| formula | method | remark | electron barrier height [eV] |
|---|---|---|---|
| Fm-3m Cu(110) contact to Fd-3m Gd2Sn2O7(110) | ML-r2SCAN+rVV10 with HSE06 band edges | this method failed a lab check; 4f levels left out | 1.4 |
| P6_3/mmc Mg(0001) contact to R-3m KYS2(10-14), lattice match 3 | ML-r2SCAN+rVV10 with HSE06 band edges | this method failed a lab check | 0.6 |
| P6_3/mmc Co(0001) contact to F-43m GaN(110) | ML-r2SCAN+rVV10 with HSE06 band edges | this method failed a lab check | 0.9 |
| I41md NbAs(001) on F-43m SiC(110) | ML-r2SCAN+rVV10 with HSE06 band edges | this method failed a lab check | 0.6 |
| Fm-3m Au(110) on R-3m RbErS2(10-14), fit 3 | ML-r2SCAN+rVV10 with HSE06 band edges | this method failed a lab check; 4f levels left out | 1.1 |
| Fd-3m SrPd2(100) contact to R-3m RbLaS2(10-14) | ML-r2SCAN+rVV10 with HSE06 band edges | this method failed a lab check | 0.7 |
| P-6m2 WN(10-12) contact to I-42d MgGeAs2(110), lattice match 2 | ML-r2SCAN+rVV10 with HSE06 band edges | this method failed a lab check | 0.7 |
| Fm-3m ScS(100) on I-42m Cu2CdSnTe4(001) | ML-r2SCAN+rVV10 with HSE06 band edges | this method failed a lab check | 0.0 |